# ML estimates for materials that may not exist (not simulated directly)

Calculations on Zn2(HPO3)2·5H2O [P-1, triclinic] with ML-r2SCANh (remark: without LO-TO splitting) yield a maximum zone-center phonon frequency (no LO-TO splitting) of 3549 cm^-1.